A fitted model's guesses for materials that may not exist

Te0.73As0.16Ge0.11 glass
functional: an ML model of a learned potential
density: 5.42 g/cm³